{"compound": "monoclinic Zr3Al2Cd5S15", "space_group": "C2/m, no. 12", "system": "at 300 K", "method": "ML-r²SCAN+rVV10", "Λ_median of heat-carrying phonons [nm]": 48}
{"compound": "trigonal Cs3Sc7S12", "space_group": "P31m, no. 157", "method": "ML-r²SCAN+rVV10", "cohesive energy [eV atom⁻¹]": 5.3}
{"compound": "triclinic SrAcMnPoO6", "space_group": "P1, no. 1", "method": "ML-r²SCAN+U", "C66 [GPa]": 55}
{"compound": "monoclinic Ge6Sb3TeS2", "space_group": "C2/m, no. 12", "method": "ML-r2SCAN", "C33 [GPa]": 57}
{"compound": "hexagonal Y2Ni3Ga6", "space_group": "P-62m, no. 189", "method": "ML-r2SCAN", "ε2 at 1.5 eV excluding the intraband (Drude) term": 22}
{"compound": "Pnma Ba3GeO (010) deposited on R-3c aluminum fluoride (01-12)", "method": "ML-r²SCAN+rVV10", "interface dipole (ID) [eV]": -2.6}
{"compound": "tetragonal K2Na4Zn2O5", "space_group": "P4_2/mnm, no. 136", "method": "ML-r²SCAN shifted to the HSE06 gap", "Vd": 16}
{"compound": "monoclinic Rb2PbUTe4", "space_group": "P2/m, no. 10", "method": "ML-r²SCAN+rVV10", "formation energy with SOC [eV atom⁻¹]": -1.0}
{"compound": "Ca3Zr2S7", "space_group": "Imm2", "method": "ML-r2SCAN", "largest piezoelectric shear constant d [pC/N]": 30}
{"compound": "YBi2Te4", "space_group": "R-3m", "method": "ML-r2SCAN", "ρλ [×10⁻¹⁶ Ω m²]": 32}
{"compound": "cubic GeAs4Se8", "space_group": "F-43m, no. 216", "method": "ML-r²SCAN+rVV10", "C11 [GPa]": 50}
{"compound": "K3BeBr5", "space_group": "I4/mcm", "method": "ML-r²SCAN+rVV10", "predicted lowest direct bandgap including spin-orbit interaction [eV]": 4.9}